Surrogate-model predictions

{"compound": "WC(10-10)/Cu2CdSnTe4(103) interface", "method": "ML-r2SCAN+rVV10", "remark": "this method failed a lab check: work of separation", "ideal work of separation [J/m2]": 1.23}
{"compound": "YGe3(001)/CrGeTe3(0001) interface", "method": "ML-r2SCAN+rVV10", "remark": "this method failed a lab check: work of separation", "ideal work of separation [J/m2]": 0.55}
{"compound": "HfB2(10-11)/Cu3Au(111) interface", "method": "ML-r2SCAN+rVV10", "ideal work of separation [J/m2]": 3.34}
{"compound": "RuO2(100)/AgGaTe2(101) interface", "method": "ML-r2SCAN+rVV10", "remark": "this method failed a lab check: work of separation", "ideal work of separation [J/m2]": 0.95}
{"compound": "I41/amd TaBO4(110) on Pnnm OsAs2(010)", "method": "ML-r2SCAN+rVV10", "ideal work of separation [J/m2]": 0.51}
{"compound": "NbIr(110)/Ru2Si(100) interface", "method": "ML-r2SCAN+rVV10", "ideal work of separation [J/m2]": 5.81}
{"compound": "β-Co(100)/ZrSiS(001) interface", "method": "ML-r2SCAN+rVV10", "ideal work of separation [J/m2]": 2.34}
{"compound": "Cu(111)/Zr(10-10) interface", "method": "ML-r2SCAN+rVV10", "ideal work of separation [J/m2]": 3.51}
{"compound": "LiGa(111)/Na3P(0001) interface", "method": "ML-r2SCAN+rVV10", "remark": "this method failed a lab check: work of separation", "ideal work of separation [J/m2]": 0.73}
{"compound": "I4/mmm La2O2Te(101) on I41/amd YPO4(100)", "method": "ML-r2SCAN+rVV10", "ideal work of separation [J/m2]": 0.63}
{"compound": "TiGa3(001)/ZrSi2(001) interface", "method": "ML-r2SCAN+rVV10", "ideal work of separation [J/m2]": 2.88}
{"compound": "Fe3Al(100)/InP(100) interface", "method": "ML-r2SCAN+rVV10", "remark": "this method failed a lab check: work of separation", "ideal work of separation [J/m2]": 3.07}
{"compound": "Cmcm ZrSi(001) on P63/mmc Ti2GaN(0001)", "method": "ML-r2SCAN+rVV10", "ideal work of separation [J/m2]": 3.93}
{"compound": "P6/mmm TaB2(10-12) on Pca21 PtGeSe(010)", "method": "ML-r2SCAN+rVV10", "remark": "this method failed a lab check: work of separation", "ideal work of separation [J/m2]": 2.16}
{"compound": "Cu3Au(111) on ScB2(10−11) (aluminium diboride structure)", "method": "ML-r2SCAN+rVV10", "remark": "this method has passed no lab check, and failed one on pairs that react", "ideal work of separation [J/m2]": 2.87}
{"compound": "Pd2Ge(10-10)/hexagonal CdSe(10-10) interface", "method": "ML-r2SCAN+rVV10", "remark": "this method failed a lab check: work of separation", "ideal work of separation [J/m2]": 1.21}